Zn0.6875Hg0.3125Se–In0.125Al0.125Ga0.75As0.5Sb0.5 heterointerface (substrate: Cd0.4375Mg0.5625S(001))
functional: ML-HSE06 + spin-orbit coupling
remark: this method failed a lab check
CBO (In0.125Al0.125Ga0.75As0.5Sb0.5 relative to Hg0.3125Zn0.6875Se): 0.66 eV

TiSi2(001) (Cmcm) on a PbSe(111) substrate
functional: ML-r²SCAN+rVV10 with HSE06 band edges
remark: this method failed a lab check
Schottky barrier height for electrons: 0.10 eV

hexagonal Li3Ge2In4 [P6_3/mmc]
functional: ML-r²SCAN, quasi-harmonic to first order
mean linear thermal expansion coefficient at 300 K from r2SCAN: 21.0 ×10⁻⁶ K⁻¹

(10-10)-oriented trigonal ScHf5N6 surface [P3m1]
functional: ML-BEEF-vdW, on RPBE's structures
energy of adsorption E_ad of sulfur at the BEEF-vdW level: -2.63 eV

(011)-oriented orthorhombic PaMg2N3 surface [Immm], from the bulk band edges
functional: ML-HSE06
E_vac − E_VBM: 3.99 eV

(102)-oriented tetragonal Al3InAs4 surface [I-42m]
functional: ML-r²SCAN+rVV10
E_vac − E_VBM: 5.56 eV

monoclinic BaRb3O3 [C2/m]
functional: ML-r²SCAN+U
m_h*: 5.4 mₑ

(121)-oriented orthorhombic neodymium aluminum oxide surface [Pnma]
functional: ML-PBEsol
E_surf: 1.62 J/m^2

monoclinic GaSrAgSe3 [Cm], Ag vacancy hopping, ion charge: 1, path: the easiest
functional: ML-r²SCAN+rVV10 on a learned potential's paths
barrier height for migration: 0.41 eV

amorphous Ge54S22Si15Sn9
functional: ML-r²SCAN+rVV10
remark: a learned potential made the glass
mass density ρ_m: 4.39 g/cc

monoclinic FeSc2Se4 [C2/m]
functional: ML-r²SCAN
remark: without LO-TO splitting
ω_max(Γ): 277 cm^-1

(20-1)-oriented monoclinic Cd2CuO3 surface [C2/m], from the bulk band edges
functional: ML-HSE06
E_vac − E_VBM: 5.53 eV

amorphous Sb55Y26Sc19 oxide
functional: an ML model of a learned potential
ρ_mass: 4.64 g/cc

triclinic MoNa4O5 [P-1]
functional: ML-r²SCAN+U
modulus of elasticity in shear: 41.8 GPa

triclinic C12H14Hf4O6Zn [P-1]
functional: ML-HSE06
predicted energy band gap: 4.39 eV

Ir(100) contact to ML BiOCl
functional: ML-r²SCAN+rVV10 with HSE06 band edges
remark: this method failed a lab check
Schottky barrier height for electrons: -0.01 eV

BaZn2(PO4)2 [P21/c], K on Ba's site
functional: ML-DD-RSH-CAM
remark: further charges may be stable
charge-state transition level (+/0) referenced to the VBM: 1.07 eV

P-3m1 Sc2C(01-11) on P4/mbm RbAlF4(001)
functional: ML-r²SCAN+rVV10 with HSE06 band edges
remark: this method failed a lab check
Schottky barrier height for electrons: 4.11 eV

K6Ba3SrPa2O12 [C2/m]
functional: ML-r²SCAN
m_h*: 3.6 mₑ

cubic Al7Sr6O16 [I-43d]
functional: ML-HSE06
predicted energy band gap: 0.00 eV

Ba2VN3 [Cmc21], N vacancy
functional: ML-r²SCAN with HSE06 band edges
remark: further charges may be stable
charge-state transition level (+/0) referenced to the VBM: 2.15 eV

orthorhombic yttrium oxide fluoride [Cmce]
functional: ML-r²SCAN
remark: without LO-TO splitting
ω_max(Γ): 596 cm^-1

orthorhombic MgLaCsTe3 [Cmcm], In substitutional on Te (InTe), optimal growth conditions for forming the defect
functional: ML-r²SCAN+rVV10 with HSE06 band edges
remark: further charges may be stable
defect formation energy with E_F halfway between the VBM and CBM: 2.04 eV

PrOF [Pnma]
functional: ML-HSE06
remark: 4f levels left out
predicted energy band gap: 6.44 eV

In0.1875Ga0.8125As/In0.5Al0.5As0.25P0.75 on AlSb(001)
functional: ML-HSE06 + spin-orbit coupling
remark: this method failed a lab check
CBO (In0.5Al0.5As0.25P0.75 relative to In0.1875Ga0.8125As): 0.72 eV

TcP3(100) with a Mg(0001) overlayer
functional: ML-r²SCAN+rVV10
remark: this method failed a lab check
work of separation (WoS): 1.80 J/m^2

(310)-oriented cubic V2LiN3 surface [F-43m]
functional: ML-r²SCAN
E_surf: 1.10 J/m^2

tetragonal SrPbSe2O8 [I-4]
functional: ML-HSE06
predicted energy band gap: 5.00 eV

PbSe(100) deposited on tetragonal PbTiO3(100), coincidence cell 2
functional: ML-r²SCAN+rVV10 with HSE06 band edges
VBO (PbSe relative to PbTiO3): 1.88 eV

(110)-oriented cubic Pb3Mo2KIO12 surface [I23], from the bulk band edges
functional: ML-HSE06
E_vac − E_VBM: 7.09 eV

stack with a mixed oxide of thulium (75%) and holmium (25%) between amorphous SiO2 and amorphous HfO2
functional: ML-r²SCAN
remark: a learned potential made the glass; this method failed a lab check; the HfO2 is largely crystalline
V_th shift: -0.269 V

tetragonal Ti4MnTe10 [I4_1/a]
functional: ML-r²SCAN
modulus of elasticity in shear: 14.1 GPa